| Crystal | Space group | Theory | Result |
|---|---|---|---|
| orthorhombic YNi2Zn | Pmma | ML-r2SCAN, from the Fermi surface | mean plasma frequency 4.0 eV |
| monoclinic Sr5Se2 | C2/c | ML-r2SCAN+rVV10 | plasma frequency 1.3 eV |
| monoclinic Ga8Pt2Si | C2/m | ML-r2SCAN meta-GGA | plasma frequency 5.1 eV |
| Hg14LiSb | Amm2 | ML-r2SCAN meta-GGA | plasma frequency 4.6 eV |
| orthorhombic Y2IrPdSi4 | Amm2 | ML-r2SCAN meta-GGA | plasma frequency 4.8 eV |
| tetragonal Y5MgTe4 | P4/mmm | ML-r2SCAN meta-GGA | plasma frequency 3.1 eV |
| orthorhombic CoSn3 | Cmmm | ML-r2SCAN meta-GGA | plasma frequency 4.1 eV |
| Ca7Mg14Nb3Sb8 | P4/mmm | ML-r2SCAN meta-GGA | plasma frequency 2.1 eV |
| tetragonal PaNaCo2 | P4/mmm | ML-r2SCAN meta-GGA | plasma frequency 3.2 eV |
| monoclinic Y3Ge12Cu | P2_1/m | ML-r2SCAN meta-GGA | plasma frequency 3.1 eV |
| Ag2CrF6 | P-1 | ML-r2SCAN+U | plasma frequency 0.5 eV |
| tetragonal RhTiZn2 | P4/mmm | ML-r2SCAN meta-GGA | plasma frequency 4.0 eV |
| monoclinic BaSr2BiO6 | P2_1/c | ML-r2SCAN meta-GGA | plasma frequency 0.4 eV |
| orthorhombic Y2Hf8Ga7P4Ir10 | Fmmm | ML-r2SCAN meta-GGA | plasma frequency 2.4 eV |
| tetragonal La2YMg2B2N3 | I4/mmm | ML-r2SCAN meta-GGA | plasma frequency 3.4 eV |
| orthorhombic Sc3Co4Ge3B2Ru2 | Cmmm | ML-r2SCAN meta-GGA | plasma frequency 2.6 eV |